{"compound": "Im-3m W(100) on C2/c BiVO4(010), fit 2", "method": "ML-r²SCAN+rVV10", "remark": "this method failed a lab check", "work of separation [J/m²]": 2.96}
{"compound": "Sr7Zr3Zn14S7N32", "space_group": "C2/c", "method": "ML-r2SCAN", "shear modulus [GPa]": 62}
{"compound": "Ba(110)/ReO3(110) interface", "method": "ML-r²SCAN+rVV10", "remark": "this method failed a lab check", "work of separation [J/m²]": 3.26}
{"compound": "BZO", "space_group": "R-3c", "system": "substitutional niobium impurity at the zirconium site (Nb_Zr)", "method": "ML-HSE06", "remark": "further charges may be stable", "transition level above valence band (+1/0) [eV]": 3.83}
{"compound": "Ba2CuFeO4", "space_group": "P4/mmm", "method": "ML-r2SCAN", "shear modulus [GPa]": 39.6}
{"compound": "CuPd(110)/Al-ended Ti2AlN(0001) interface", "method": "ML-r²SCAN+rVV10", "remark": "this method failed a lab check", "work of separation [J/m²]": 3.97}
{"compound": "ML arsenene in contact with NiAl(110)", "method": "ML-r²SCAN+rVV10 with HSE06 band edges", "remark": "this method failed a lab check", "electron barrier [eV]": 0.66}
{"compound": "Sr12Ca6Sb", "space_group": "R-3", "method": "ML-r2SCAN", "predicted band gap [eV]": 0.00}
{"compound": "ML ZrS2 in contact with Sb(0001)", "method": "ML-r²SCAN+rVV10 with HSE06 band edges", "remark": "this method failed a lab check", "electron barrier [eV]": 0.25}
{"compound": "CoAlGe(001) slab", "space_group": "Pnma", "method": "ML-r2SCAN", "adsorption energy of H2O by r2SCAN [eV]": -0.60}
{"compound": "Ge0.3Te0.02Se0.68 glass", "method": "ML-r²SCAN+rVV10", "remark": "a learned potential made the glass", "density [g/cm³]": 4.14}
{"compound": "hafnium triselenide(001) slab", "space_group": "P2_1/m", "system": "from the bulk band edges", "method": "ML-HSE06", "ionization energy [eV]": 5.78}
{"compound": "CsLi6TaO6(0001) slab", "space_group": "R-3m", "method": "ML-r2SCAN", "ionization energy [eV]": 2.56}
{"compound": "ordered Cs0.5K0.5NO2", "space_group": "P2_1/c", "method": "ML-r²SCAN+rVV10", "shear modulus [GPa]": 9.6}
{"compound": "Ti2NbAu(001) slab", "space_group": "P4/mmm", "method": "an ML model of the study of adsorption in HSE06 (starting from r²SCAN's structures)", "adsorption energy of CH3 by HSE06 [eV]": -0.06}
{"compound": "K6Rb6Fe3CoF23", "space_group": "P-1", "method": "ML-r²SCAN+U", "hole mass [m_e]": 48}